Estimates, from a fitted model

Columns: ML-estimated Debye temperature [K]; ML-estimated atomic volume Ω [Å³]; ML-estimated formation enthalpy [eV/at.]; ML-estimated highest phonon frequency ω_max [cm⁻¹]; ML-estimated thermal conductivity λ [W m⁻¹ K⁻¹]
RhLaGe = 231, 21.7, -0.9, 234, 4.87
Ta₃Os₀.₆₇Ru₀.₃₃ = 309, 16.88, -0.32, 255, 20.6
Ta₁.₀₃Se₁.₉S₀.₁ = 201, 21.7, -0.9, 318, 3.87
MgB₆Sn₆ = 414, 16.17, 0.01, 661, 15.3
RuSnCo = 318, 15.50, -0.04, 243, 13.1
Sn₂CrS₄ = 250, 21.6, -0.62, 361, 1.06
W₂TaScRb₂O₁₁ = 338, 15.21, -2.7, 987, 1.39
Na₇Te₁₃ = 150, 32.5, -0.53, 175, 0.81
Rh₂SnZr = 316, 16.51, -0.9, 201, 13.1
CrSe3 (Fddd) = 229, 21.3, -0.48, 300, 2.46
AgFe = 276, 14.88, 0.25, 226, 52
Ta₀.₆Nb₀.₄Fe₁.₂₃Te₃ = 186, 24.1, -0.34, 263, 1.51
MnSrP = 317, 21.9, -0.9, 309, 4.28
NaReCl5 = 158, 25.8, -1.2, 380, 1.16
EuTlSe2 (R-3m) = 160, 28.7, -1.4, 157, 0.99
Mg₂CuP₂O₈ = 533, 11.28, -2.6, 1186, 3.83
CoRuVSi₀.₈Al₀.₂ = 442, 12.44, -0.49, 390, 5.8
In₂Ru₂Yb = 223, 19.74, -0.27, 249, 11.5
Pd₇La₂ = 275, 18.13, -0.73, 195, 56
TbSiCu₂ = 338, 16.46, -0.53, 309, 18.5
ZrHfGe = 332, 19.53, -0.8, 251, 18.8
B4SbTe4 = 258, 22.0, 0.05, 791, 10.4
La0.3Y0.7Te3 = 183, 30.5, -1.1, 190, 22.1
SiAsP₂O₉ (P4/ncc) = 499, 12.36, -2.4, 1257, 3.21
Pr₀.₉₈Bi₀.₈₁Se₁.₀₆Te₀.₁₅ = 202, 28.3, -1.5, 178, 8.1
TeH₄Cl₃O₆F = 204, 14.79, -0.64, 2576, 1.04
MnLaS = 285, 21.7, -1.5, 306, 3.02
NiYbSr₂Br₃O₃ = 231, 19.84, -2.6, 574, 2.30
Sr₂Zn₂P₂FeO₂ = 303, 16.66, -1.6, 510, 2.49
Ba2Ca2MnAs2O2 = 244, 22.7, -2.0, 435, 1.70
Be₃Sm₃Sr₈S₁₈ = 296, 22.6, -2.1, 543, 0.85
Cu₂CsS₂ = 212, 21.9, -0.71, 321, 2.38